ML estimates for possibly hypothetical materials:

We ran ML-DFT-r2SCAN on FeP4Rh4Zr4 [I4/m, #87] and found that its mean imaginary dielectric constant ε₂ due to interband transitions at wavelengths of 800 to 2500 nm is 35.
We ran ML-r2SCAN+rVV10 on ScZr2Sb2 [I4/mmm] and found that its crystal density is 6.7 g/cm3.